Values estimated by a neural network (not first-principles results)

ML-r2SCAN run on RbPdGa6 (space group P4/mmm), (110) surface finished: electron work function = 3.60 eV
ML-r2SCAN with hybrid band edges run on amorphous Al0.9Ca0.1O1.45/Si (remark: a learned potential made the glass; this method failed a lab check) finished: conduction band offset (Al0.9Ca0.1O1.45 relative to Si) = 1.60 eV
ML-r2SCAN run on Si(100) contacted by MoPt2Si3, with interfacial Sn finished: interface energy = 0.82 J/m^2
ML-r2SCAN, quasi-harmonic to first order run on BaHf6N8 (space group P-31m) finished: αV/3 at 300 K (r2SCAN) = 7.2 ppm/K
ML-DD-r2SCANH with spin-orbit coupling run on CaZn2F6 (space group P-31m) finished: predicted bandgap = 10.64 eV
ML-r2SCAN run on CsLiLa2O4 (space group P-1), (111) surface finished: ionization energy = 3.61 eV
ML-r2SCAN+rVV10 with HSE06 band edges run on P2/c ScNbO4(010) with a Fm-3m CaF2(111) overlayer finished: valence band offset (CaF2 relative to ScNbO4) = -2.23 eV
ML-r2SCAN with HSE06's shift run on a-S61Ge22B17 (remark: a learned potential made the glass; this method failed a lab check) finished: predicted optical band gap Eg from the Tauc plot = 2.46 eV
ML-r2SCAN on a learned potential's paths run on Nb3W13 (space group Amm2), interstitial Nb diffusion, path: the easiest finished: E_mig = 0.64 eV
ML-r2SCAN+rVV10 run on Pm-3m NiAl(110) on a Fd-3m MgSc2S4(100) substrate (remark: this method failed a lab check) finished: W_sep = 0.99 J/m^2
ML-r2SCAN run on Tb2YCo3SiGe2 (space group P2_1/m) (remark: 4f levels left out) finished: predicted bandgap = 0.00 eV
ML-r2SCAN run on W3N (space group Pnma) finished: Drude plasma energy ħΩ_p = 4.07 eV